Compound  Symmetry  Method  Reflectance in the transparent region below the gap
Fr2NbCl6  I4/mmm  ML-DFT-HSE06  0.07
Zn4Bi2O7  P63/mmc, hexagonal  ML-DFT-HSE06  0.12
RbFeI3  Pnma  ML-DFT-HSE06  0.11
SrCoGeH  P3m1, trigonal  ML-DFT-r2SCAN  0.33
Ba15SnO17  Pmm2, orthorhombic  ML-DFT-HSE06  0.10
KBr(NO2)2  Fdd2  ML-DFT-r2SCAN  0.053
La3NbO7  Pnma, orthorhombic  ML-DFT-HSE06  0.12
ZnMoO3  Pbca, orthorhombic  ML-DFT-HSE06  0.19